Learned estimates of DFT results for materials that may not exist:

Formula; Space group; Theory; Result
LaCu2Sn2; P4/nmm; ML-r²SCAN; average linear thermal expansivity at T = 300 K 14 ppm/°C
LiN4Zn6Al6; Im-3m; ML-r2SCAN, quasi-harmonic to first order; r²SCAN orientation-averaged coefficient of linear thermal expansion at 300 K 13 ppm/°C
Al16Sb15Te; I-43m; ML-r2SCAN, quasi-harmonic to first order; r²SCAN orientation-averaged coefficient of linear thermal expansion at 300 K 5 ppm/°C
Rb4ZnSeS2; P-1; ML-r2SCAN, quasi-harmonic to first order; r²SCAN orientation-averaged coefficient of linear thermal expansion at 300 K 27 ppm/°C
Ba2ZrBi2Te4O6; I41/amd; ML-r2SCAN+U; average linear thermal expansivity at T = 300 K 15 ppm/°C
CrTaO4; C2/m; ML-r2SCAN, quasi-harmonic to first order; r²SCAN orientation-averaged coefficient of linear thermal expansion at 300 K 3 ppm/°C
BeSe; Fm-3m; ML-r²SCAN; average linear thermal expansivity at T = 300 K 18 ppm/°C
Sc8NP6; Fm-3m; ML-r2SCAN, quasi-harmonic to first order; r²SCAN orientation-averaged coefficient of linear thermal expansion at 300 K 9 ppm/°C
TiNiSb2; P4/nmm; ML-r2SCAN, quasi-harmonic to first order; r²SCAN orientation-averaged coefficient of linear thermal expansion at 300 K 15 ppm/°C
MgNiN; P4/mmm; ML-r²SCAN; average linear thermal expansivity at T = 300 K 10 ppm/°C
RhCo4Ga; P4/mmm; ML-r2SCAN, quasi-harmonic to first order; r²SCAN orientation-averaged coefficient of linear thermal expansion at 300 K 10 ppm/°C
ordered Hf2Zr2Si7Te0.5S0.5; Pm; ML-r²SCAN; average linear thermal expansivity at T = 300 K 9 ppm/°C
Hf3PdO8; P42/nmc; ML-r2SCAN, quasi-harmonic to first order; r²SCAN orientation-averaged coefficient of linear thermal expansion at 300 K 8 ppm/°C
ZrGe2O6; P-31m; ML-r²SCAN; average linear thermal expansivity at T = 300 K 5 ppm/°C
CuNi2Be15; P-6m2; ML-r2SCAN, quasi-harmonic to first order; r²SCAN orientation-averaged coefficient of linear thermal expansion at 300 K 11 ppm/°C
Mn3AsP2; P-3m1; ML-r²SCAN; average linear thermal expansivity at T = 300 K 15 ppm/°C
Ca3TiN3; Cmcm; ML-r2SCAN, quasi-harmonic to first order; r²SCAN orientation-averaged coefficient of linear thermal expansion at 300 K 11 ppm/°C
Li4Sb3NbO12; R3; ML-r²SCAN; average linear thermal expansivity at T = 300 K 10 ppm/°C
CaPdGa; P-62m; ML-r²SCAN; average linear thermal expansivity at T = 300 K 17 ppm/°C
Ti3Mn4Sn4; Immm; ML-r2SCAN, quasi-harmonic to first order; r²SCAN orientation-averaged coefficient of linear thermal expansion at 300 K 15 ppm/°C
SrLi4SnO5; I-42m; ML-r2SCAN, quasi-harmonic to first order; r²SCAN orientation-averaged coefficient of linear thermal expansion at 300 K 16 ppm/°C
Co3Pd7; C2/m; ML-r2SCAN, quasi-harmonic to first order; r²SCAN orientation-averaged coefficient of linear thermal expansion at 300 K 13 ppm/°C
Y5ZnSe4; P-62m; ML-r²SCAN; average linear thermal expansivity at T = 300 K 12 ppm/°C
RbSi3BO8; C2; ML-r2SCAN, quasi-harmonic to first order; r²SCAN orientation-averaged coefficient of linear thermal expansion at 300 K 7 ppm/°C
La2RuPN; P4/nmm; ML-r²SCAN; average linear thermal expansivity at T = 300 K 9 ppm/°C
CrVO4; P41; ML-r²SCAN; average linear thermal expansivity at T = 300 K 5 ppm/°C
Si2As2H2C4O; P21/m; ML-r2SCAN, quasi-harmonic to first order; r²SCAN orientation-averaged coefficient of linear thermal expansion at 300 K 9 ppm/°C
ZrHf3N; Cmcm; ML-r2SCAN, quasi-harmonic to first order; r²SCAN orientation-averaged coefficient of linear thermal expansion at 300 K 6 ppm/°C
Rh4InSb3; Imm2; ML-r2SCAN, quasi-harmonic to first order; r²SCAN orientation-averaged coefficient of linear thermal expansion at 300 K 10 ppm/°C
Ta4GeC2; Cmcm; ML-r²SCAN; average linear thermal expansivity at T = 300 K 6 ppm/°C
double perovskite Ca3WO6; -; ML-r2SCAN, quasi-harmonic to first order; r²SCAN orientation-averaged coefficient of linear thermal expansion at 300 K 9 ppm/°C
K2Sn2Se3; P213; ML-r²SCAN; average linear thermal expansivity at T = 300 K 29 ppm/°C